Please note that all values here are machine-learned estimates of the indicated method's results, not actual calculations or measurements. Some random noise has been added.

When Cd(0001) on rock salt-type HfC(001) with 1.0e15 Zr atoms per square centimetre between them (remark: not checked against measurements) is treated with ML-predicted r2SCAN, the relaxed work of separation (cost per unit area of detaching the film, with the impurity on the more favourable face) is about 2.57 J/m².
Density functional theory with ML-predicted r2SCAN+rVV10 puts the relaxed work of separation for LiF(001) (rock salt structure) coated with In(101), with F at 1/3 monolayer coverage at the boundary (remark: this method failed a lab check: a work of adhesion's change between two substrates) at about 0.36 J/m2.
ML-predicted r2SCAN puts the relaxed separation work (lower of the values for leaving the impurity on the film or on the substrate) for Sc(0001)/ζ-Fe2N-type W2C(111) with O at a dose of 2.0e14 cm^-2 between film and substrate (remark: not checked against measurements) at 3.29 J/m².
ML-predicted r2SCAN | Pt(111) deposited over 11.5 atoms of N per square nanometre on RuO2(110) (rutile structure) (remark: not checked against measurements) | work of separation (relaxed, with the impurity staying on whichever surface gives the lower energy) | about 0.05 J/m²
System: an overlayer of TiN(001) on NiSi2(110) (fluorite structure) with S at a dose of 9.8e14 cm^-2 at the buried interface (remark: not checked against measurements); functional: ML-predicted r2SCAN; work of separation: 0.6 J/m2.
Note that the ML-predicted r2SCAN+rVV10 work of separation for Bi(0001) deposited over an amount of C equivalent to 1.29 ML on orthorhombic perovskite-type LaScO3(010) (remark: this method failed a lab check: a work of adhesion's change between two substrates) is about 0.34 J/m².
Modelling an interface holding an amount of Cr equivalent to 2/3 ML between Ir(111) and ruthenium diboride-type OsB2(110) (remark: not checked against measurements) with ML-predicted r2SCAN, one finds that the relaxed separation work (lower of the values for leaving the impurity on the film or on the substrate) is 4.19 J/m².
Modelling B-ended aluminium diboride-type VB2(0001) coated with Ir(111), with 9.3 atoms of O per square nanometre at the boundary (remark: not checked against measurements) with ML-predicted r2SCAN, one finds that the relaxed work of adhesion is about 0.5 J/m².
With ML-predicted r2SCAN, the relaxed interfacial work of separation for a film of Ti(0001) on TiB(210) (FeB structure) with 5.1e14 atoms/cm² of N at the interface (remark: not checked against measurements) is about 3.9 J/m².
For the work of adhesion (energy per area to part the interface into relaxed surfaces, leaving the impurity where the energy is lower) for the Sn(100)/zircon-type ZrSiO4(101) stack with Cl at 0.60 monolayer coverage between the layers (remark: this method failed a lab check: a work of adhesion's change between two substrates), the ML-predicted r2SCAN+rVV10 value is 1.4 J/m².
The entry for an interface holding B impurities at 1.4e15 cm⁻² between Au(001) and rock salt-type VN(110) (remark: this method has passed no lab check, and failed one on pairs that react) records the ML-predicted r2SCAN+rVV10 relaxed adhesion energy (work per area to split the interface, minimized over which surface keeps the impurity) as about 2.7 J/m².
Q: What is the ML-predicted r2SCAN+rVV10 interfacial work of separation for Ru(0001) deposited over 0.40 ML of N on RuO2(110) (rutile structure) (remark: this method has passed no lab check, and failed one on pairs that react)? A: 1.70 J/m².
Going by ML-predicted r2SCAN+rVV10, the relaxed film-substrate work of separation for HfO2(210) (polar orthorhombic hafnia structure) covered first with 1.8e14 atoms/cm² of S and then with Y(0001) (remark: this method failed a lab check: a work of adhesion's change between two substrates) should be 2.25 J/m².
The ML-predicted r2SCAN+rVV10 number for the work of separation (relaxed, with the impurity staying on whichever surface gives the lower energy) of In(101) on MgF2(110) (rutile structure) with S impurities at 1.3e15 cm⁻² trapped beneath the film (remark: this method failed a lab check: a work of adhesion's change between two substrates) is 0.5 J/m².
